{"compound": "BaDy2(IrO3)4", "space_group": "P-1", "method": "ML-r2SCANh", "remark": "4f moments left out", "net spin moment [μB per atom]": 0.002}
{"compound": "Zn₁₁Au₄In₉", "space_group": "Cmmm", "method": "ML-DFT-r2SCAN", "estimated SOC-corrected band gap [eV]": 0.00}
{"compound": "Pd₇Se₄", "space_group": "P4̄3m", "method": "ML-DFT-r2SCAN", "electronic DOS at the Fermi energy [per eV per atom]": 0.655}
{"compound": "SrCa₃O₄", "space_group": "Pm3̄m", "method": "ML-DFT-r2SCAN", "averaged LO-phonon energy ELO [meV]": 64.8}